Estimated by a model fitted to DFT

monoclinic HfO2, K-on-Hf substitution immediately neighbouring W at a site normally held by Hf by estimated HSE06 => E_B (neutral) 4.76 eV